Surrogate-model predictions for materials that may not exist (not calculations).

With ML-r2SCAN+rVV10, we obtain for Rb₂FePd₂Se₄ (Fmmm) a valence-band hole effective mass of 2.55 m0.
With ML-r2SCAN+rVV10, we obtain for C18H22N8O2S2 (P-1) (remark: without LO-TO splitting) a highest phonon wavenumber at q = 0 (without LO–TO splitting) of 3303 1/cm.